Machine-learning estimates (not simulated directly):

Calculations on a (110)-oriented surface of cesium tetraiodogallate (P21/c) with ML-r²SCAN+rVV10 yield a VBM depth below vacuum of 6.36 eV. Calculations on the (11-20) surface of CdInSbTe (R3m) with ML-r2SCAN yield a VBM depth below vacuum of 5.12 eV. With ML-r²SCAN+rVV10, we obtain for a (001)-oriented surface of C7H8Br2Pd (Pnma) a VBM depth below vacuum of 5.67 eV. Calculations on a (10-14)-oriented surface of zinc nickel oxide ZnNiO2 (R-3m) with ML-r²SCAN+U yield a VBM depth below vacuum of 5.08 eV.